Surrogate-model predictions

La(111)/ZrO2(001) (baddeleyite structure)
functional: ML-r2SCAN+rVV10
remark: this method failed a lab check: a work of adhesion's change between two substrates
ideal work of separation: 1.9 J/m2

Pm-3m PrMg(111) on Pm-3m VRh3(111)
functional: ML-r2SCAN+rVV10
ideal work of separation: 3.4 J/m2

tetragonal AlInAs2(100) [zincblende (110)] with a cubic ZnGa2O4(110) overlayer
functional: ML-r2SCAN+rVV10
ideal work of separation: 1.7 J/m2

tetragonal CaCrO4(100) with a cubic HfO2(111) overlayer
functional: ML-r2SCAN+rVV10
ideal work of separation: 1 J/m2

orthorhombic RuSb2(110) with a cubic BeSe(110) overlayer
functional: ML-r2SCAN+rVV10
ideal work of separation: 0.5 J/m2

cubic GaSb(110) with a cubic RuAl(100) overlayer
functional: ML-r2SCAN+rVV10
remark: this method failed a lab check: work of separation
ideal work of separation: 3.7 J/m2

tetragonal ZrSiS(001) with a cubic VN(100) overlayer
functional: ML-r2SCAN+rVV10
ideal work of separation: 0.7 J/m2

cubic Cu(100) with an orthorhombic FeB(001) overlayer
functional: ML-r2SCAN+rVV10
ideal work of separation: 3.2 J/m2

Fd-3m YNi2(100) on Pnma YAlO3(100)
functional: ML-r2SCAN+rVV10
remark: this method failed a lab check: work of separation
ideal work of separation: 2 J/m2

cubic BaSnO3(100) with a rhombohedral PtCoO2(0001) overlayer
functional: ML-r2SCAN+rVV10
remark: this method failed a lab check: work of separation
ideal work of separation: 3.5 J/m2

I4/mmm MoSi2(110) on R-3m Sb(0001)
functional: ML-r2SCAN+rVV10
ideal work of separation: 1.7 J/m2

P42/mnm IrO2(100) on P63/m Nb3Te4(10-10)
functional: ML-r2SCAN+rVV10
ideal work of separation: 2.3 J/m2

rhombohedral Ni3Se2(10-11) with an orthorhombic Ru5Si3(010) overlayer
functional: ML-r2SCAN+rVV10
ideal work of separation: 2.3 J/m2

Fm-3m Ir2P(110) on Fm-3m Co2MnGe(111)
functional: ML-r2SCAN+rVV10
ideal work of separation: 4.2 J/m2

P213 RhSi(110) on I-42m Cu2HgGeS4(110)
functional: ML-r2SCAN+rVV10
remark: this method failed a lab check: work of separation
ideal work of separation: 1.3 J/m2

tetragonal CuGaSe2(101) with an orthorhombic BaI2(001) overlayer
functional: ML-r2SCAN+rVV10
ideal work of separation: 0.3 J/m2

CuAu(101)/MoN(10−10) (δ-MoN type)
functional: ML-r2SCAN+rVV10
remark: this method has passed no lab check, and failed one on pairs that react
ideal work of separation: 2.2 J/m2

C2/c Cu6Sn5(001) on Fd-3m Si(100)
functional: ML-r2SCAN+rVV10
remark: this method failed a lab check: work of separation
ideal work of separation: 2 J/m2

tetragonal NbP(101) with a cubic LaMg3(111) overlayer
functional: ML-r2SCAN+rVV10
ideal work of separation: 3 J/m2

orthorhombic Sr2Ge(010) with a cubic Al(111) overlayer
functional: ML-r2SCAN+rVV10
remark: this method failed a lab check: work of separation
ideal work of separation: 1.4 J/m2

orthorhombic Si2N2O(010) with a hexagonal Na3P(10-10) overlayer
functional: ML-r2SCAN+rVV10
ideal work of separation: 1.7 J/m2

cubic CsF(100) with a cubic MgAl2O4(100) overlayer
functional: ML-r2SCAN+rVV10
ideal work of separation: 1.3 J/m2

cubic TmAu(111) with a cubic ZrRh3(111) overlayer
functional: ML-r2SCAN+rVV10
ideal work of separation: 3.3 J/m2

orthorhombic MgSiN2(010) with a tetragonal HfO2(001) overlayer
functional: ML-r2SCAN+rVV10
ideal work of separation: 3.1 J/m2

Im-3m Ir3Ge7(100) on P6/mmm VB2(10-12)
functional: ML-r2SCAN+rVV10
ideal work of separation: 3.6 J/m2

R-3m HgIn(01-12) on I4/mmm Y2BiO2(101)
functional: ML-r2SCAN+rVV10
ideal work of separation: 0.9 J/m2

tetragonal CoPt(001) with a cubic LaPt2(111) overlayer
functional: ML-r2SCAN+rVV10
ideal work of separation: 3.6 J/m2

RuAl(110)/Sn-terminated SrSnO3(010) (orthorhombic perovskite type)
functional: ML-r2SCAN+rVV10
remark: this method failed a lab check: a work of adhesion's change between two substrates
ideal work of separation: 2.4 J/m2

Pt3Sn(111)/Nb2O5(100) (B-type pentoxide type)
functional: ML-r2SCAN+rVV10
remark: this method failed a lab check: a work of adhesion's change between two substrates
ideal work of separation: 0.9 J/m2

P63/mmc Hf2S(0001) on C2/m Nb2Se(001)
functional: ML-r2SCAN+rVV10
ideal work of separation: 2.6 J/m2

P-3m1 Co2AlSi2(0001) on Fm-3m Ag(111)
functional: ML-r2SCAN+rVV10
ideal work of separation: 2.1 J/m2

hexagonal MoS2(0001) with a tetragonal Co2B(110) overlayer
functional: ML-r2SCAN+rVV10
remark: this method failed a lab check: work of separation
ideal work of separation: 1.7 J/m2